Machine-learned estimates follow: all values approximate what the named method would give, and none is a calculation or measurement. Some random noise has been added.

The ML-estimated hybrid DFT (HSE06) functional places the interstitial trapping energy for Ta at an interstitial site added to a complex of one vacancy and two Se on adjoining lattice sites in Ge (germanium) (remark: all defects neutral) at 2.1 eV.
The ML-estimated hybrid DFT (HSE06) value of the Eb (energy released on pairing) for neutral pair from neutral constituents for nitrogen-site silver adjacent to a silicon vacancy defect in disilicon dinitride oxide (No. 36) is 6.98 eV.
Based on ML-estimated hybrid DFT (HSE06), the E_b (energy cost of separating the pair) for neutral pair from neutral constituents for substitutional gold on the silicon site next to platinum at an interstitial site in zinc-blende SiGe (ordered alloy structure) is estimated at 1.3 eV.
For substitutional strontium on the aluminum site adjacent to the lithium interstitial in corundum (Al$_{2}$O$_{3}$), we find the ML-estimated hybrid DFT (HSE06) binding energy of the complex for neutral pair from neutral constituents (energy cost of separating the pair) to be 6.58 eV.
ML-estimated r2SCAN+rVV10 predicts the relaxed work of adhesion for a film of scandium(0001) on TaN-terminated ditantalum nitride (11-21) with F impurities at 5.9e14 cm⁻² at the interface (remark: this method has passed no lab check, and failed one on pairs that react) to be 3.0 J/m^2.
What does ML-estimated DFT (r2SCAN) give for the dopant segregation energy of Se on a host lattice site where rhodium germanide (MnP type) meets germanium(001) (remark: an idealized interface)? -2.7 eV.
Method: ML-estimated DFT (r2SCAN); property: separation energy per unit area (after relaxation, impurity kept on the side that minimizes the energy); structure: Al-terminated lithium aluminate (101) coated with iron(110), with 1/4 ML of O at the boundary (remark: not checked against measurements); value: about 1.7 J/m^2.
With exchange and correlation described by ML-estimated hybrid DFT (HSE06), the E_bind (positive if bound) for neutral pair from neutral constituents for S on Ge's site next to interstitial O in zinc-blende SiGe (F-43m, an ordered alloy) is 1.90 eV.
In this work, the E_b (> 0 is attractive) for neutral pair from neutral constituents for La on Zr's site next to interstitial Sc in HfZrO4 (Pc, an ordered alloy) at the ML-estimated hybrid DFT (HSE06) level is 5.07 eV.
The table lists the ML-estimated hybrid DFT (HSE06) binding energy (positive if they attract) (between neutral defects) for a C-on-O substitution neighboring a Ru interstitial in fluorite CeO2 as 3.1 eV.
The interfacial segregation energy (energy at the preferred interface site, taking the semiconductor interior as zero) for B on a host lattice site at an interface site in the strontium/silicon(110) stack (remark: an idealized interface), according to ML-estimated DFT (r2SCAN), is -0.8 eV.
Within ML-estimated DFT (r2SCAN), the interface segregation energy (lowest-energy interface site minus semiconductor bulk site) for the chromium monogermanide/silicon(111) interface with the Fe interstitial (remark: an idealized interface) comes to -1.95 eV.
